We used a machine-learned model to estimate what the named method would give for every value below; these are not calculations or measurements. Some random noise has been added.

In ML-estimated HSE06, the complex binding energy for neutral defects (positive means attraction) associated with the Fe-N pair (Fe_i–N_O) in alpha-Al2O3 is 5.4 eV.
Next is the Ni_W-Va_Se associate in 2H-WSe2 (#194), where ML-estimated HSE06 puts the binding energy Eb for neutral pair from neutral constituents (positive = bound) at 1.7 eV.
System: the (Ru(i)–Hf(i)) defect complex in tetragonal hafnium silicate (HfSiO4) (I4_1/amd, tetragonal); functional: ML-estimated HSE06; binding energy of the complex (> 0 is attractive) for neutral pair from neutral constituents: 1.8 eV.
The value we adopt for the ML-estimated HSE06 pair binding energy (neutral defects, energy cost of separating the pair) of a H interstitial next to a Na interstitial in zinc-blende silicon carbide is about 2.1 eV.
With ML-estimated HSE06, the association energy (neutral pair from neutral constituents, > 0 is attractive) for the complex formed by a N vacancy and a Mn dopant on a Ga site in wurtzite GaN is about 0.86 eV.
System: Al on Zn's site next to interstitial O in wurtzite ZnO (P63mc); functional: ML-estimated HSE06; association energy (neutral defects, positive if bound): about 1.3 eV.
At the ML-estimated HSE06 level, the pairing energy (> 0 is attractive) for neutral pair from neutral constituents for an interstitial Au atom adjacent to Zr replacing Ca (Auᵢ–Zr_Ca) in fluorite CaF₂ is 4.4 eV.
Next is the fluorine-phosphorus pair (FO–PHf) in tetragonal hafnium silicate (I4$_{1}$/amd), where ML-estimated HSE06 puts the complex binding energy (energy cost of separating the pair) for neutral defects at about 2.8 eV.
What does ML-estimated HSE06 give for the defect-pair binding energy (all species neutral, positive for attraction) of the first-neighbour pair formed by a single O adatom and the vanadium adatom in single-layer MoTe₂? about 1.04 eV.
